# Approximate values from a learned model for real and hypothetical materials (not first-principles results)

When Zr2CoAl3 (P63/mmc) is calculated with ML-r²SCAN, the ε2^inter(1.5 eV) is 25.3.

When ZrMn2As (Fm-3m) is calculated with ML-r²SCAN, the DOS at the Fermi level is 0.536 per eV per atom.

When LaFeAl4 (Cmcm) is calculated with ML-r²SCAN, the DOS at the Fermi level is 0.428 per eV per atom.

We ran ML-r²SCAN with HSE06's shift on a-(HfO2)0.705(La2O3)0.108(BaO)0.159(Al2O3)0.028 (remark: a learned potential made the glass; this method failed a lab check) and found that its refractive index (633 nm) is 1.996.